Estimates for ideal, clean interfaces

Al₃Sc(111) bonded to WO₂(100) | ML-estimated r²SCAN+rVV10 (remark: this method has passed no lab check, and failed one on pairs that react) | work of separation: 2.19 J/m²
trigonal HfTe₂(0001)/trigonal CaIr₂P₂(0001) stack | ML-estimated r²SCAN+rVV10 (remark: this method failed a lab check: work of separation) | work of separation: 0.92 J/m²
hexagonal MoC(101̄0)/tetragonal NbAs(103) stack | ML-estimated r²SCAN+rVV10 | work of separation: 2.4 J/m²
Pm-3m NiAl(111) on Fm-3m CaO(100) | ML-estimated r²SCAN+rVV10 (remark: this method failed a lab check: work of separation) | work of separation: 1.42 J/m²
CuPd(110) on LiF(001) (rock salt structure) | ML-estimated r²SCAN+rVV10 (remark: this method failed a lab check: a work of adhesion's change between two substrates) | work of separation: 0.44 J/m²
cubic ThN(100)/hexagonal V₂AlC(0001) stack | ML-estimated r²SCAN+rVV10 | work of separation: 2.75 J/m²
orthorhombic PdSe₂(001)/monoclinic Al₂O₃(100) stack | ML-estimated r²SCAN+rVV10 | work of separation: 0.41 J/m²
P63mc MoN(10-11) on Pnma PtGe(001) | ML-estimated r²SCAN+rVV10 | work of separation: 2.64 J/m²